Predictions of a model fitted to DFT for possibly hypothetical materials (not simulated directly).

| crystal | symmetry | system | functional | remark | result |
|---|---|---|---|---|---|
| Rb2Bi2(SeO3)3F2 | Cm | potassium at the rubidium position, in the growth that favours it most | ML-r²SCAN with HSE06 band edges | further charges may be stable | formation energy with Fermi level in mid gap -0.01 eV |
| AlAs0.1875Sb0.8125/GaAs0.6875Sb0.3125 heterostructure, strained to Ge (001) | - | - | ML-HSE06 with spin–orbit coupling | this method failed a lab check | hole barrier from the first layer into the second 0.09 eV |
| h-BN monolayer supported on Sn (100) | - | - | ML-r²SCAN+rVV10 with HSE06 band edges | this method failed a lab check | electron barrier 2.83 eV |
| TaRh3/6H-SiC (000-1) | - | - | ML-r²SCAN with HSE06 band edges | this method failed a lab check | electron barrier 0.99 eV |
| C10H11Cl2CuNO5S | P-1 | - | ML-r²SCAN+rVV10 | - | hole mass 12.1 m_e |
| GaP/Al0.875Ga0.125As heterostructure, strained to AlP (110) | - | - | ML-HSE06 with spin–orbit coupling | this method failed a lab check | hole barrier from the first layer into the second -0.20 eV |
| a-ZrO2/crystalline TaZrC2 interface, with 2 O/nm² at the interface | - | - | ML-r²SCAN | a learned potential made the glass; this method failed a lab check | effective work function 4.66 eV |
| YScB12 (001) surface | P4/mmm | - | ML-r²SCAN | - | work function 3.95 eV |
| BiSn2Te4 | P4/nnc | pair of Bi_Sn and Sn_Bi antisite defects, charge: 0 | ML-r²SCAN+rVV10 | - | energy to exchange two nearby atoms -0.01 eV |
| phosphorene monolayer supported on Re (0001) | - | - | ML-r²SCAN+rVV10 with HSE06 band edges | this method failed a lab check | electron barrier 0.54 eV |
| Li4Ta3NbO12 | R3 | Sn on Ta's site | an ML model of the study of a defect (r²SCAN, against HSE06's band edges, with one trapped carrier's self-interaction removed) | further charges may be stable | defect's formation energy in mid-gap, under the growth that favours it 0.49 eV |
| amorphous Sn75In18Ge7 oxide | - | - | ML-r²SCAN | a learned potential made the glass | static dielectric constant 14.6 |
| amorphous Hf–Si–Zr–O–N (33.7 at.% Hf, 2.7 at.% Si, 1.5 at.% Zr, 34.8 at.% O and 27.3 at.% N) | - | - | ML-r²SCAN | a learned potential made the glass | static dielectric constant 23.3 |
| BaPd2Se3 | P212121 | - | ML-r²SCANh | - | predicted band gap 1.25 eV |
| SrF2 (110) with a Cu (001) overlayer | - | - | ML-r²SCAN+rVV10 with HSE06 band edges | - | electron barrier 3.85 eV |
| amorphous Zr80Ta20 oxide | - | - | ML-r²SCAN+rVV10 | a learned potential made the glass | density 6.13 g/cm³ |
| Pm-3m SrTl (110)/P63mc CdS (10-10) junction | - | - | ML-r²SCAN+rVV10 | this method failed a lab check | work of separation 1.15 J/m² |
| Y5MgRu4 | P4/mmm | - | ML-r²SCAN | - | plasma frequency 4.80 eV |
| amorphous Ti–Si–O–N (22.9 at.% Ti, 13.5 at.% Si, 45.2 at.% O and 18.4 at.% N) | - | - | ML-r²SCAN | a learned potential made the glass | formation energy -2.33 eV/atom |
| SnGeS3 | P21212 | - | ML-HSE06 | - | electronic permittivity 6.75 |
| In2Sn2Te9 | Pm | - | ML-r²SCAN+rVV10 | - | plasma frequency 1.25 eV |
| Rh2Sn/6H-SiC (000-1) | - | - | ML-r²SCAN | - | interface energy 0.70 J/m² |
| Ti15WP64 | C2 | - | ML-HSE06 | - | predicted band gap 0.33 eV |
| Mg3Sc18NiRu15 (114) surface | Immm | - | ML-r²SCAN | - | surface energy 1.84 J/m² |
| Ca2N/AlGaN2 (10-10) | - | - | ML-r²SCAN with HSE06 band edges | this method failed a lab check | electron barrier 1.94 eV |
| Zn2Au6W | P1 | - | ML-r²SCAN | - | shear modulus 30.6 GPa |
| Ge13H20Br2O5 | P1 | - | ML-r²SCAN+rVV10 | - | predicted band gap 2.96 eV |
| Na2Ga2Sb2O | I4/mmm | - | ML-r²SCAN | - | shear modulus 23.8 GPa |
| GeS monolayer supported on Co (0001) | - | - | ML-r²SCAN+rVV10 | - | unrelaxed work of separation 2.47 J/m² |
| BiOCl monolayer supported on Pd (110) | - | - | ML-r²SCAN+rVV10 | - | unrelaxed work of separation 0.83 J/m² |
| LaCo2Ni5P8 | P3m1 | - | ML-r²SCAN | - | energy of formation -0.63 eV per atom |
| SrSiO3 (10-14) surface | R-3c | from the bulk band edges | ML-HSE06 | - | ionization potential 7.27 eV |